Machine-learning estimates, not calculations

## Pm-3m NbIr3(100) on R-3m MoB2(10-14)
surrogate r²SCAN+rVV10 results
ideal work of separation (W_sep): 4.55 J/m²

## hexagonal YSi2(11-20) deposited on CoB(001)
surrogate r²SCAN+rVV10 results
ideal work of separation (W_sep): 3.09 J/m²

## Ba3P2O8(0001) deposited on MgBr2(0001)
surrogate r²SCAN+rVV10 results
ideal work of separation (W_sep): 0.22 J/m²

## RhSi(111) deposited on CaMg2As2(0001)
surrogate r²SCAN+rVV10 results
remark: this method failed a lab check: work of separation
ideal work of separation (W_sep): 1.91 J/m²

## cubic CdSe(110) deposited on BP(100)
surrogate r²SCAN+rVV10 results
ideal work of separation (W_sep): 1.16 J/m²

## BaPd(010) deposited on Nb4O5(100)
surrogate r²SCAN+rVV10 results
ideal work of separation (W_sep): 1.81 J/m²

## Os(10-10) deposited on CrB(010)
surrogate r²SCAN+rVV10 results
ideal work of separation (W_sep): 5.81 J/m²

## I4/mmm Pt2Si(101) on I4/mcm Fe2B(101)
surrogate r²SCAN+rVV10 results
ideal work of separation (W_sep): 3.09 J/m²

## BeSe(100) deposited on Ge(100)
surrogate r²SCAN+rVV10 results
ideal work of separation (W_sep): 0.76 J/m²

## Ta(100) deposited on LaCu2(10-11)
surrogate r²SCAN+rVV10 results
ideal work of separation (W_sep): 2.87 J/m²

## C2/m CuAl(10-1) on C2/c Al2Ge2O7(100)
surrogate r²SCAN+rVV10 results
remark: this method failed a lab check: work of separation
ideal work of separation (W_sep): 1.87 J/m²

## LaB6(111) deposited on Pm(0001)
surrogate r²SCAN+rVV10 results
ideal work of separation (W_sep): 2.39 J/m²

## F-43m AlP(111)B on Fm-3m CaF2(111)
surrogate r²SCAN+rVV10 results
ideal work of separation (W_sep): 0.7 J/m²

## Gd2BiO2(103) deposited on MoC(10-10)
surrogate r²SCAN+rVV10 results
ideal work of separation (W_sep): 1.84 J/m²

## CuPd(110) on KMgF3(110) (cubic perovskite structure)
surrogate r²SCAN+rVV10 results
remark: this method failed a lab check: a work of adhesion's change between two substrates
separation work: 0.53 J/m²

## CuAu(001) deposited on SrTiN2(001)
surrogate r²SCAN+rVV10 results
remark: this method failed a lab check: work of separation
ideal work of separation (W_sep): 1.64 J/m²

## Rh2P(100) deposited on In4Se3(010)
surrogate r²SCAN+rVV10 results
remark: this method failed a lab check: work of separation
ideal work of separation (W_sep): 1.38 J/m²

## P4/mbm Hf3Ge2(110) on R-3m KLaO2(0001)
surrogate r²SCAN+rVV10 results
remark: this method failed a lab check: work of separation
ideal work of separation (W_sep): 0.42 J/m²

## LiTl(111) deposited on YB6(111)
surrogate r²SCAN+rVV10 results
ideal work of separation (W_sep): 1.12 J/m²

## Nb(100) deposited on YPt3(100)
surrogate r²SCAN+rVV10 results
ideal work of separation (W_sep): 5.18 J/m²

## P63/mmc NbSe2(0001) on Cmcm InVO4(010)
surrogate r²SCAN+rVV10 results
remark: this method failed a lab check: work of separation
ideal work of separation (W_sep): 0.32 J/m²

## Ti3AlN(100) deposited on SnF4(001)
surrogate r²SCAN+rVV10 results
remark: this method failed a lab check: work of separation
ideal work of separation (W_sep): 4.1 J/m²

## I4/mmm TiH2(112) on P6/mmm BaAg5(10-10)
surrogate r²SCAN+rVV10 results
ideal work of separation (W_sep): 1.57 J/m²

## I-43d Y2C3(100) on C2/m Ga2O3(100)
surrogate r²SCAN+rVV10 results
remark: this method failed a lab check: work of separation
ideal work of separation (W_sep): 1.39 J/m²

## CoSi2(111) deposited on Gd2BiO2(001)
surrogate r²SCAN+rVV10 results
ideal work of separation (W_sep): 2.38 J/m²

## NbO(100) deposited on Ag2BaGeS4(001)
surrogate r²SCAN+rVV10 results
remark: this method failed a lab check: work of separation
ideal work of separation (W_sep): 2.4 J/m²

## RbI(110) deposited on K2PtS2(001)
surrogate r²SCAN+rVV10 results
ideal work of separation (W_sep): 0.44 J/m²

## GdSb(100) deposited on YZn(100)
surrogate r²SCAN+rVV10 results
ideal work of separation (W_sep): 2.22 J/m²

## Al4C3(0001) deposited on YPO4(110)
surrogate r²SCAN+rVV10 results
ideal work of separation (W_sep): 1 J/m²

## Mn2Au(103) deposited on CaBr2(010)
surrogate r²SCAN+rVV10 results
remark: this method failed a lab check: work of separation
ideal work of separation (W_sep): 0.49 J/m²

## P-6m2 LiPd(0001) on Pm-3m SmRh(110)
surrogate r²SCAN+rVV10 results
ideal work of separation (W_sep): 2.85 J/m²

## LiTl(110) deposited on OsSi(100)
surrogate r²SCAN+rVV10 results
remark: this method failed a lab check: work of separation
ideal work of separation (W_sep): 2.38 J/m²